Properties predicted by machine learning for materials that may not exist (not calculations):

We ran ML-DFT-HSE06 on orthorhombic Sr2CaF6 (110) (Immm, No. 71) (from the bulk band edges) and found that its ionization potential is 8.97 eV.
We ran ML-DFT-r2SCAN on the (10-10) surface of Sn2Ge (P63/mmc) and found that its WF is 4.30 eV.
When 2L-NiC2N2Se2 is calculated with ML-r2SCAN+rVV10 (remark: this method failed a lab check), the interlayer separation energy is 0.231 J/m².
We ran ML-DFT-r2SCAN on tetragonal CsFe7O10(OH)2 (I4_122, No. 98) and found that its me* is 8.8 m0.
We ran ML-r2SCAN with HSE06's shift on amorphous Ta63Si22Sr15 oxide (remark: a learned potential made the glass; this method failed a lab check) and found that its estimated optical band gap Eg from the Tauc plot is 4.87 eV.
We ran ML-r2SCAN+rVV10 with HSE06 band edges on Hf(0001) on ZnGa2Te4(100) (remark: this method failed a lab check) and found that its n-type SBH is 1.06 eV.
When Ca(001) on B-ended Ta2B(001) (CuAl2 structure) is calculated with ML-r2SCAN+rVV10 (remark: this method failed a lab check), the work of separation (WoS) is 2.14 J/m².
When trigonal Y2Sc16Al4Co3Si4Ir3 (P3, No. 143) is calculated with ML-DFT-r2SCAN, the heat of formation is -0.67 eV/atom.
When a-Hf–Zr–O–N (23 at.% Hf, 15.3 at.% Zr, 31.4 at.% O and 30.2 at.% N) is calculated with ML-DFT-r2SCAN (remark: a learned potential made the glass), the zero-frequency dielectric constant is 27.0.
We ran ML-DD-RSH-CAM on an As substitutional on Cr in rhombohedral GaCrO3 (R-3, No. 148) (remark: further charges may be stable) and found that its (+/0) level relative to the valence band maximum is 4.15 eV.
We ran ML-DFT-r2SCAN on hexagonal CaZnS2 (10-12) (P6_3mc, No. 186) and found that its E_surf is 0.55 J/m².
When orthorhombic Li10Mg3Ca7N10 (Pmn2_1, No. 31) is calculated with ML-DFT-r2SCAN, the heat of formation is -0.79 eV/atom.
When the BaF2(110)/BiPO4(10-10) heterojunction is calculated with ML-r2SCAN+rVV10 with HSE06 band edges, the valence-band edge of BaF2 above that of BiPO4 is -0.98 eV.
We ran ML-HSE06 + SOC on the interface of Hg0.375Zn0.625S0.25Te0.75 with Hg0.25Cd0.1875Mg0.5625S0.75Te0.25, (110) orientation, at the in-plane lattice constant of In0.75Ga0.25P (remark: this method failed a lab check) and found that its conduction-band edge of Hg0.25Cd0.1875Mg0.5625S0.75Te0.25 above that of Hg0.375Zn0.625S0.25Te0.75 is -0.08 eV.
We ran ML-r2SCAN+rVV10 on orthorhombic BaMg2Se3 (Cmcm, No. 63) (remark: without LO-TO splitting) and found that its ω_max(Γ) is 348 1/cm.
We ran ML-DFT-r2SCAN on YbPtGaAl (Pnma) and found that its heat of formation is -0.97 eV/atom.